# Learned estimates of DFT results (not simulated directly)

formula, space group, theory, interband ε2 (2 eV)
Tm3Sc4Al18Fe19Rh5, Imm2, ML-r²SCAN, 19.4